Task: estimate the ML-DFT-r2SCAN result for V5Ga4 (space group I4/mmm).
Answer: α_V/3 at 300 K 11.5 ×10⁻⁶ K⁻¹

Q: What does ML-DFT-r2SCAN give for rhombohedral KSbAs2Se3S3 (space group R-3m)?
A: The α_V/3 at 300 K is 23.9 ×10⁻⁶ K⁻¹.

Task: estimate the ML-r2SCAN, quasi-harmonic to first order result for double perovskite Ca3WO6.
Answer: average linear CTE at 300 K (r2SCAN) 9.2 ×10⁻⁶ K⁻¹

Q: What does ML-r2SCAN, quasi-harmonic to first order give for tetragonal Os11IrSi12 (space group P4/mmm)?
A: The average linear CTE at 300 K (r2SCAN) is 7.0 ×10⁻⁶ K⁻¹.

Task: estimate the ML-r2SCAN, quasi-harmonic to first order result for DyAlMg3 (space group Cmcm).
Answer: average linear CTE at 300 K (r2SCAN) 16.2 ×10⁻⁶ K⁻¹

Q: What does ML-r2SCAN+rVV10, quasi-harmonic to first order give for hexagonal Na3Sb (space group P63/mmc)?
A: The average linear CTE at 300 K (r2SCAN) is 29.3 ×10⁻⁶ K⁻¹.

Task: estimate the ML-r2SCAN, quasi-harmonic to first order result for monoclinic ScNb7N12 (space group Pm).
Answer: average linear CTE at 300 K (r2SCAN) 7.3 ×10⁻⁶ K⁻¹

Task: estimate the ML-DFT-r2SCAN result for Y6MnO12 (space group R-3).
Answer: α_V/3 at 300 K 9.4 ×10⁻⁶ K⁻¹

Q: What does ML-DFT-r2SCAN give for rhombohedral ZnIn2SnO6 (space group R3)?
A: The α_V/3 at 300 K is 7.5 ×10⁻⁶ K⁻¹.

Task: estimate the ML-r2SCAN, quasi-harmonic to first order result for hexagonal K2Ge2Si2O7 (space group P63/m).
Answer: average linear CTE at 300 K (r2SCAN) 12.7 ×10⁻⁶ K⁻¹

Q: What does ML-DFT-r2SCAN give for cubic NiSi (space group Pm-3m)?
A: The α_V/3 at 300 K is 18.2 ×10⁻⁶ K⁻¹.

Q: What does ML-r2SCAN, quasi-harmonic to first order give for MnPd7As2 (space group I4/mmm)?
A: The average linear CTE at 300 K (r2SCAN) is 12.6 ×10⁻⁶ K⁻¹.